Neural-network predictions for possibly hypothetical materials (not simulated directly)

| formula | space group | case | functional | deepest defect level measured from the nearest band edge [eV] |
|---|---|---|---|---|
| HgS | P3221 | Sb on S's site | ML-r²SCAN+rVV10, against HSE06's band edges | 1.1 |
| Cd₄MgNa₁₂Si₂P₁₀ | P-1 | point defect Li_Mg | ML-r²SCAN, against HSE06's band edges | 0.37 |
| BaMg3O4 | Pmmn | interstitial P | ML-r²SCAN, against HSE06's band edges | 2.2 |
| Sn3GeO8 | Immm | interstitial Rh | ML-r²SCAN, against HSE06's band edges | 1.2 |
| Ti₄Sr₃BaO₁₂ | I4mm | point defect Al_Ti | ML-r²SCAN, against HSE06's band edges | 0.42 |
| AlN | P63mc | Zn on Al's site | ML-r²SCAN, against HSE06's band edges | 1.3 |
| Zn4InAsSe4 | P1 | Li on Zn's site | ML-r²SCAN+rVV10, against HSE06's band edges | 0.30 |
| ScCuLa₂Se₅ | Cmc2₁ | point defect Si_Cu | ML-r²SCAN, against HSE06's band edges | 0.25 |
| ZnGeO₃ | R3c | point defect Hᵢ | ML-r²SCAN, against HSE06's band edges | 0.23 |
| GeO | P2₁2₁2₁ | point defect Hᵢ | ML-r²SCAN, against HSE06's band edges | 0.6 |
| SiC | F-43m | point defect Mn_Si | ML-r²SCAN, against HSE06's band edges | 0.8 |
| Co2GeS3 | Cc | interstitial Au | ML-r²SCAN, against HSE06's band edges | 0.36 |
| CuIn₂TaIBrO₄ | P-1 | point defect B_O | ML-r²SCAN+rVV10, against HSE06's band edges | 0.8 |
| HgMg₃S₄ | P-43m | point defect Hᵢ | ML-r²SCAN, against HSE06's band edges | 0.5 |
| SnC₂O₆ | R-3 | point defect Pᵢ | ML-r²SCAN+rVV10, against HSE06's band edges | 2.3 |
| Ga₅La₃O₁₂ | Ia-3d | point defect C_O | ML-r²SCAN, against HSE06's band edges | 2.1 |
| ZnO | Fm-3m | point defect Moᵢ | ML-r²SCAN, against HSE06's band edges | 0.7 |
| Zn₃BaO₄ | Cm | point defect Fᵢ | ML-r²SCAN, against HSE06's band edges | 1.0 |
| Zn₂La₆O₆Te₂Se₃ | Imm2 | point defect As_Se | ML-r²SCAN, against HSE06's band edges | 0.6 |
| Al2BiP | I-42d | Si on P's site | ML-r²SCAN+rVV10, against HSE06's band edges | 0.33 |
| TiHf₃O₈ | P-1 | point defect Sc_Hf | ML-r²SCAN, against HSE06's band edges | 0.9 |
| AlIn₃As₄ | P-43m | point defect Ag_In | ML-r²SCAN+rVV10, against HSE06's band edges | 0.39 |
| MgBi₂O₅ | Pbca | point defect As_O | ML-r²SCAN, against HSE06's band edges | 0.7 |